Estimated by a model fitted to DFT

surrogate r²SCAN+rVV10 predicts that Y4C5(010) with a WN(0001) overlayer has a separation work of 4.09 J/m2.
surrogate r²SCAN+rVV10 predicts that TiN(100) with a Tb(0001) overlayer has a separation work of 2.4 J/m2.
surrogate r²SCAN+rVV10 gives Ca4Al6O13(100) with a Pt(100) overlayer (remark: this method failed a lab check: work of separation) a separation work of 1.02 J/m2.
surrogate r²SCAN+rVV10 gives Pmmn Cu3Sn(001) on Pm-3m RuAl(111) a separation work of 3.86 J/m2.
surrogate r²SCAN+rVV10 predicts that V2GaC(0001) with a WSi2(101) overlayer has a separation work of 4.58 J/m2.
surrogate r²SCAN+rVV10 predicts that Zr2Si(101) with a ScAs(100) overlayer has a separation work of 1.72 J/m2.
surrogate r²SCAN+rVV10 predicts that Ga4GeO8(001) with a TiO2(100) [P42/mnm] overlayer has a separation work of 1.54 J/m2.
surrogate r²SCAN+rVV10 predicts that I41/amd Mo2N(001) on Fm-3m KBr(100) (remark: this method failed a lab check: work of separation) has a separation work of 0.43 J/m2.
surrogate r²SCAN+rVV10 gives Ca4As2O(001) with a MgPSe3(0001) overlayer a separation work of 0.39 J/m2.
surrogate r²SCAN+rVV10 gives LiTl(110) with a CrO2(100) overlayer a separation work of 1.85 J/m2.
surrogate r²SCAN+rVV10 predicts that t-HfO2(001) with a Ti2O3(0001) overlayer (remark: this method failed a lab check: work of separation) has a separation work of 1.84 J/m2.
surrogate r²SCAN+rVV10 gives GaSb(110) with a NiAl(110) overlayer (remark: this method failed a lab check: work of separation) a separation work of 1.4 J/m2.
surrogate r²SCAN+rVV10 predicts that I4/mcm Hf2Si(101) on Cmcm ZrSi(111) has a separation work of 4.14 J/m2.
surrogate r²SCAN+rVV10 predicts that polar orthorhombic ZrO2(100) with a Ni2Si(100) overlayer (remark: this method failed a lab check: work of separation) has a separation work of 1.74 J/m2.
surrogate r²SCAN+rVV10 gives GaSb(111)A with an AlSb(111)A overlayer a separation work of 1.66 J/m2.
surrogate r²SCAN+rVV10 predicts that MnF2(100) with a RhSi(110) overlayer (remark: this method failed a lab check: work of separation) has a separation work of 0.78 J/m2.
surrogate r²SCAN+rVV10 gives TiB(101) with a NdMg2(111) overlayer a separation work of 3.09 J/m2.
surrogate r²SCAN+rVV10 gives P6/mmm LaGa2(0001) on Pmn21 Ag3AsS4(010) (remark: this method failed a lab check: work of separation) a separation work of 3.06 J/m2.
surrogate r²SCAN+rVV10 gives P21 HfZrO4(001) [ferroelectric hafnia (100)] on Pnnm OsP2(010) a separation work of 1.29 J/m2.
surrogate r²SCAN+rVV10 gives Os(0001) with an YPt3(110) overlayer a separation work of 4.49 J/m2.
surrogate r²SCAN+rVV10 gives HfSe3(10-1) with a Bi2Te2Se(0001) overlayer a separation work of 0.27 J/m2.
surrogate r²SCAN+rVV10 predicts that Pb(111) on WO2(111) (tugarinovite structure) (remark: this method has passed no lab check, and failed one on pairs that react) has an ideal work of separation (W_sep) of 0.76 J/m2.
surrogate r²SCAN+rVV10 gives an Al3Sc(111) coating on YF3(001) (β-YF3 structure) (remark: this method failed a lab check: a work of adhesion's change between two substrates) an ideal work of separation (W_sep) of 0.8 J/m2.
surrogate r²SCAN+rVV10 predicts that tetragonal BaTiO3(110) with a NbRh3(110) overlayer (remark: this method failed a lab check: work of separation) has a separation work of 2.27 J/m2.